Machine-learning estimates, not calculations

crystal, method, remark, work of separation [J/m²]
P63/mmc Ru(10-10) on P4/mmm TaRu(110), ML-predicted r²SCAN+rVV10, -, 5.8
film of Cu3Au (111) on Nb2C (01−12), ML-predicted r²SCAN+rVV10, "this method has passed no lab check, and failed one on pairs that react", 3.1
Pt (111) [Fm-3m] on KMgF3 (100) [Pm-3m], ML-predicted r²SCAN+rVV10, this method failed a lab check: work of separation, 0.6
P-31c Ti6O(0001) on Pnma Sr2Sn(001), ML-predicted r²SCAN+rVV10, this method failed a lab check: work of separation, 1.8
Cu (111) [Fm-3m] on TaGe2 (10-10) [P6_222], ML-predicted r²SCAN+rVV10, -, 2.7
Immm Nb3B4(101) on Pm-3m YAg(110), ML-predicted r²SCAN+rVV10, -, 3.4
Hf2Si (211) [I4/mcm] on Bi2S3 (100) [Pnma], ML-predicted r²SCAN+rVV10, this method failed a lab check: work of separation, 2.3
ScB2 (0001) [P6/mmm] on HfO2 (101) [P4_2/nmc], ML-predicted r²SCAN+rVV10, this method failed a lab check: work of separation, 2.1
LuPd (110) [Pm-3m] on SrUO4 (01-12) [R-3m], ML-predicted r²SCAN+rVV10, this method failed a lab check: work of separation, 2.4
Cmcm SrSn(001) on Pm-3m LaPd3(111), ML-predicted r²SCAN+rVV10, -, 1.5
Ir (100) [Fm-3m] on TiSb2 (101) [I4/mcm], ML-predicted r²SCAN+rVV10, -, 4.2
Li(110) on B-ended HfB2(0001) (aluminium diboride structure), ML-predicted r²SCAN+rVV10, "this method has passed no lab check, and failed one on pairs that react", 4.3
TlCl (110) [Pm-3m] on MgTe2O5 (001) [Pbcn], ML-predicted r²SCAN+rVV10, -, 0.3
P63/mmc Cd(10-11) on R-3m HgIn(10-14), ML-predicted r²SCAN+rVV10, -, 1.2
Yb (100) [Fm-3m] on Os (10-10) [P6_3/mmc], ML-predicted r²SCAN+rVV10, -, 3.3
film of Ir (001) on ScN (001), ML-predicted r²SCAN+rVV10, this method failed its lab check, 2.3
Tl (10-10) [P6_3/mmc] on LaAlO3 (01-12) [R-3c], ML-predicted r²SCAN+rVV10, this method failed a lab check: work of separation, 0.9
CoGe2 (201) [Cmce] on Zr (0001) [P6_3/mmc], ML-predicted r²SCAN+rVV10, -, 4.1
Fm-3m Au(100) on C2/m TaAs2(20-1), ML-predicted r²SCAN+rVV10, -, 2
InS (010) [Pnnm] on Ge (111) [Fd-3m], ML-predicted r²SCAN+rVV10, -, 1.4
In (110) [I4/mmm] on CuAu3 (100) [Pm-3m], ML-predicted r²SCAN+rVV10, -, 2.2
HfW2 (110) [Fd-3m] on LaCuO3 (10-14) [R-3c], ML-predicted r²SCAN+rVV10, -, 5.8
Zr2Si (211) [I4/mcm] on In (101) [I4/mmm], ML-predicted r²SCAN+rVV10, -, 2.2
Ru(0001) on TiAl-ended Ti3AlC(001) (antiperovskite structure), ML-predicted r²SCAN+rVV10, "this method has passed no lab check, and failed one on pairs that react", 4.4